# Learned estimates of DFT results for materials that may not exist (not simulated directly)

When Ag3 S12 Sb4 Tl5 (C2/c) is calculated with ML-r2SCAN+rVV10, the effective mass (holes) is 1.26 m0.
When amorphous Si49Mg35Ti16 oxynitride with 9% N is calculated with ML-r2SCAN meta-GGA (remark: a learned potential made the glass), the form. energy is -2.79 eV per atom.
When non-crystalline Ga₀.₄₉Al₀.₂₈Ge₀.₂₃O₁.₆₁ is calculated with ML-r2SCAN meta-GGA (remark: a learned potential made the glass), the static k value is 9.9.
We ran ML-r2SCAN meta-GGA on C₅H₅NO₃S (P2₁) and found that its r2SCAN high-frequency relative permittivity is 2.74.
We ran ML-HSE06+SOC on In0.625Al0.375As0.4375P0.5625/In0.1875Al0.8125As0.1875Sb0.8125 on In0.875Al0.125As(001) (remark: this method failed a lab check) and found that its VBM of In₀.₆₂₅Al₀.₃₇₅As₀.₄₃₇₅P₀.₅₆₂₅ relative to In₀.₁₈₇₅Al₀.₈₁₂₅As₀.₁₈₇₅Sb₀.₈₁₂₅ is -0.53 eV.
We ran ML-RPBE on Al1 C1 Sc2 Zr1 (110) (P4/mmm) and found that its E_ads(N) from RPBE is -2.20 eV.
We ran ML-r2SCAN meta-GGA on the (001) surface of Ca3In2Bi2O8 (C2/m) and found that its electron work function is 3.77 eV.
We ran ML-r2SCAN meta-GGA on Ag8 As1 Rh7 S16 (R3̄) and found that its r2SCAN high-frequency relative permittivity is 15.9.
We ran ML-HSE06 hybrid DFT on the point defect Mg(Sc) in CaFe2O4-type SrSc₂O₄ (remark: further charges may be stable) and found that its ε(0/-1) − Ev is 0.57 eV.
We ran ML-r2SCANh on Bi1 Cs3 Sb1 Y1 (Pbcm) and found that its formation enthalpy is -0.81 eV per atom.
When the (01-12) surface of UO3 (R3c) (from the bulk band edges) is calculated with ML-HSE06 hybrid DFT, the ionisation energy is 8.59 eV.
When the β-Ga₁.₅In₀.₅O₃/β-AlGa₀.₅In₀.₅O₃ heterojunction on a (2̄01) β-Lu₀.₇₅Sc₀.₂₅GaO₃ substrate is calculated with an ML model of a dielectric-dependent hybrid+SOC (remark: this method failed a lab check), the VBM of β-In₀.₅Ga₁.₅O₃ relative to β-AlIn₀.₅Ga₀.₅O₃ is 0.12 eV.
We ran ML-r2SCAN meta-GGA on In2Sn4Os2Ru (Cmce) and found that its compression modulus is 127 GPa.
We ran ML-r2SCAN meta-GGA on KLiCaSiS4 (I212121) and found that its isotopically pure average lattice thermal conductivity at room temperature (r2SCAN, BTE) is 1.80 W/(m K).
We ran ML-r2SCAN meta-GGA on amorphous Si64Mg25B11 oxynitride with 5% N (remark: a learned potential made the glass) and found that its static k value is 5.42.
We ran ML-r2SCAN+D4 on S1 Ta4 (P4/nmm) and found that its modulus of elasticity in shear is 56 GPa.
When Se4 Sn1 Zr1 (P2/m) is calculated with ML-r2SCAN meta-GGA, the estimated VBM–CBM gap is 0.00 eV.
We ran ML-r2SCAN+rVV10 on As6 Bi1 Cs15 Mg1 Pd3 (P6₃/mmc) and found that its static dielectric constant ε0 is 12.7.
When O6 Si2 Zr1 (C2/c) is calculated with ML-HSE06 hybrid DFT, the estimated VBM–CBM gap is 6.91 eV.
When O24 Si5 V12 (C2) is calculated with ML-r2SCAN+U, the modulus of elasticity in shear is 88 GPa.
When Au1 Sn3 Te2 (001) (I4/mmm) is calculated with ML-r2SCAN+rVV10, the surface energy γ is 0.40 J m-2.
When Cr1 Rh1 V6 (Pm3̄) is calculated with ML-r2SCAN meta-GGA, the compression modulus is 198 GPa.
We ran ML-r2SCAN meta-GGA on amorphous La51W43Zr6 oxide (remark: a learned potential made the glass) and found that its static k value is 16.7.
We ran ML-r2SCAN meta-GGA on Ta3 Ti1 (C2/m) and found that its formation enthalpy is 0.06 eV per atom.